Learned estimates of DFT results for possibly hypothetical materials:

formula & symmetry & case & method & remark & result \\
\hline
monoclinic zinc pyrovanadate (021)/B2 SmRh(111), coincidence cell 3 & - & - & ML-r2SCAN+rVV10 & this method failed a lab check & work of separation 2.49 J/m² \\
CsAg3Te2 & C2/m & (11-2) face, from the bulk band edges & ML-r2SCAN+rVV10 & - & ionization energy 4.35 eV \\
Os7Ni3 & P63mc & (11-20) surface & ML-GGA-PBEsol & - & surface energy 3.07 J/m2 \\
amorphous As45Sb46S9 & - & - & ML-r2SCAN+D3 & a learned potential made the glass & formation energy 0.03 eV/atom \\
Ba4Pa2Pb3O12 & Pc & - & ML-r2SCANh & - & static permittivity 27.2 \\
CaGe(BO3)2 & R-3 & (0001) surface & ML-r²SCAN & - & ionization energy 4.53 eV \\
Na4BaAs2 & R-3m & (21-31) face & ML-RPBE & - & adsorption energy of F by RPBE -1.16 eV \\
amorphous 51.9SnO2·23.7In2O3·24.4Ga2O3 & - & - & ML-r2SCAN+rVV10 & a learned potential made the glass & Young's modulus 120 GPa \\
SrTiO3/Y0.5Bi0.5ScO3 on NdGaO3(001) & - & - & an ML model of a dielectric-dependent hybrid + spin-orbit coupling & this method failed a lab check & electron barrier from the first layer into the second 1.50 eV \\
Fe11Ge5 & Pm-3m & - & ML-r²SCAN & - & phonon-limited resistivity at 300 K 44.1 μΩ cm \\
CaY2Sc14Ag4 & I4/mmm & (001) face & ML-r²SCAN & - & surface energy 1.00 J/m2 \\
Nb2OsSi2 & P4/mnc & neutral V_Nb defect, Nb-rich & ML-r²SCAN & - & defect formation energy 2.62 eV \\
junction between indium phosphide and In0.375Ga0.625P, strained to AlAs0.875Sb0.125 (001) & - & - & ML-HSE06 + spin-orbit coupling & this method failed a lab check & electron barrier from the first layer into the second 0.32 eV \\
BaPd3Hf2 & Cmmm & (130) face & ML-r2SCAN+rVV10 & - & surface energy 1.21 J/m2 \\
Zn2Hg2Te3S & P-43m & - & ML-r²SCAN & - & electronic permittivity by r2SCAN 10.1 \\
NaNbTe2 & P63/mmc & - & ML-r²SCAN & - & electronic permittivity 13.7 \\
In0.5Ga0.5Sb/In0.4375Al0.5625As0.125Sb0.875 on Cd0.625Mg0.375Te(110) & - & - & ML-HSE06 + spin-orbit coupling & this method failed a lab check & hole barrier from the first layer into the second 0.25 eV \\
Zr5Te4 in contact with 4H-SiC(0001) & - & - & ML-r²SCAN & - & interface energy 1.79 J/m² \\
Ba8Au3In2 & Cmmm & - & ML-r²SCAN & - & plasma frequency 1.86 eV \\
Zr3Ti2Cu5Te5 & P21 & - & ML-r2SCAN+rVV10 & - & mean linear thermal expansion at 300 K 12.5 ppm/K \\
CuB11S12O54 & P1 & (012) face, from the bulk band edges & ML-HSE06 & - & ionization energy 10.10 eV \\
GdSnSi & Cmcm & (001) face & ML-r²SCAN & - & work function 4.07 eV \\
ZrMgAu2 & Fm-3m & (100) face & ML-r²SCAN & - & work function 4.40 eV \\
junction between aluminum arsenide and GaAs0.1875P0.375Sb0.4375, strained to Ge (110) & - & - & ML-HSE06 + spin-orbit coupling & this method failed a lab check & electron barrier from the first layer into the second 0.16 eV \\